Estimated by a model fitted to DFT

crystal  method  remark  W<sub>sep</sub> [J/m2]
Pmmn Cu3Ge(100) on P63/mmc La(0001)  surrogate r2SCAN+rVV10  -  2.49
LaCuOS(001) [P4/nmm] with a Zn(0001) [P6<sub>3</sub>/mmc] overlayer  surrogate r2SCAN+rVV10  this method failed a lab check: work of separation  1.43
GaN(11-20) [P6<sub>3</sub>mc] with a HfZrO<sub>4</sub>(10-2) [P2<sub>1</sub>] [ferroelectric hafnia (210)] overlayer  surrogate r2SCAN+rVV10  -  1.61
Ta<sub>2</sub>Ni(211) [I4/mcm] with a CuAu<sub>3</sub>(111) [Pm-3m] overlayer  surrogate r2SCAN+rVV10  -  4.11
Pmmn Cu3Al(001) on P-3m1 Co2AlSi2(0001)  surrogate r2SCAN+rVV10  -  2.64
V<sub>3</sub>S(110) [I-42m] with an IrO<sub>2</sub>(110) [P4<sub>2</sub>/mnm] overlayer  surrogate r2SCAN+rVV10  -  4.21
Ga<sub>2</sub>O<sub>3</sub>(01-12) [R-3c] with a Nb<sub>3</sub>B<sub>4</sub>(001) [Immm] overlayer  surrogate r2SCAN+rVV10  this method failed a lab check: work of separation  2.81
NaF(100) [Fm-3m] with a TaMoN(001) [P4/nmm] overlayer  surrogate r2SCAN+rVV10  this method failed a lab check: work of separation  1.62
Mo<sub>3</sub>Ga(110) [Pm-3n] with a Th(110) [Fm-3m] overlayer  surrogate r2SCAN+rVV10  -  3.8
MgF<sub>2</sub>(100) [P4<sub>2</sub>/mnm] with an AlP(110) [F-43m] overlayer  surrogate r2SCAN+rVV10  -  0.87
InP(110) [F-43m] with a Ga<sub>4</sub>GeO<sub>8</sub>(001) [C2/m] overlayer  surrogate r2SCAN+rVV10  -  0.75
PbSe(110) [Fm-3m] with a V<sub>3</sub>Sb(110) [Pm-3n] overlayer  surrogate r2SCAN+rVV10  this method failed a lab check: work of separation  2.72
R-3 Ba2BiSbO6(11-20) on Pnma LaYO3(001)  surrogate r2SCAN+rVV10  -  2.26
PbSe(100) [Fm-3m] with a Ni(100) [Fm-3m] overlayer  surrogate r2SCAN+rVV10  this method failed a lab check: work of separation  1.97
Ru(0001) [P6<sub>3</sub>/mmc] with a LuMg(111) [Pm-3m] overlayer  surrogate r2SCAN+rVV10  -  3.69
YSi<sub>2</sub>(103) [I4<sub>1</sub>/amd] with a W(110) [Im-3m] overlayer  surrogate r2SCAN+rVV10  -  3.63
Zn(0001) in contact with MoSi<sub>2</sub>(001)  surrogate r2SCAN+rVV10  this method has passed no lab check, and failed one on pairs that react  1.86
Fm-3m PbS(110) on Fm-3m Li2S(110)  surrogate r2SCAN+rVV10  -  0.79
MoSi<sub>2</sub>(110) [I4/mmm] with a Pt<sub>3</sub>Te<sub>4</sub>(0001) [R-3m] overlayer  surrogate r2SCAN+rVV10  -  1.26
CuAu(101) in contact with C-terminated Ti<sub>3</sub>AlC(001)  surrogate r2SCAN+rVV10  this method has passed no lab check, and failed one on pairs that react  2.61
TaN(10-10) [P-6m2] with a Ni(111) [Fm-3m] overlayer  surrogate r2SCAN+rVV10  -  2.85
R-3 Mo3Te4(01-12) on P213 PdGa(110)  surrogate r2SCAN+rVV10  -  1.19
GdGaO<sub>3</sub>(100) [Pnma] with a Cr(110) [Im-3m] overlayer  surrogate r2SCAN+rVV10  this method failed a lab check: work of separation  2.62
Li<sub>2</sub>S(110) [Fm-3m] with an Ag(100) [Fm-3m] overlayer  surrogate r2SCAN+rVV10  this method failed a lab check: work of separation  0.76
Be(0001) on Sn-ended CaSnO3(010) (orthorhombic perovskite structure)  surrogate r2SCAN+rVV10  this method failed a lab check: a work of adhesion's change between two substrates  2.35
Gd<sub>2</sub>BiO<sub>2</sub>(101) [I4/mmm] with a TiN(100) [Fm-3m] overlayer  surrogate r2SCAN+rVV10  -  1.23
Cu<sub>2</sub>HgSiTe<sub>4</sub>(001) [I-42m] with an AuI(001) [P4<sub>2</sub>/ncm] overlayer  surrogate r2SCAN+rVV10  -  0.34
BaO<sub>2</sub>(001) [I4/mmm] with a GeSe(100) [Pnma] overlayer  surrogate r2SCAN+rVV10  -  0.43
Hf(0001) in contact with Al-terminated Ti<sub>2</sub>AlC(0001)  surrogate r2SCAN+rVV10  this method has passed no lab check, and failed one on pairs that react  3.53
Fd-3m LaRu2(111) on Pm-3m VIr3(100)  surrogate r2SCAN+rVV10  -  3.88
Cu<sub>2</sub>GeTe<sub>3</sub>(010) [Imm2] with a CoSi(100) [P2<sub>1</sub>3] overlayer  surrogate r2SCAN+rVV10  -  1.32
Ir<sub>3</sub>Si(110) [I4/mcm] with a ZrW<sub>2</sub>(110) [Fd-3m] overlayer  surrogate r2SCAN+rVV10  -  6.64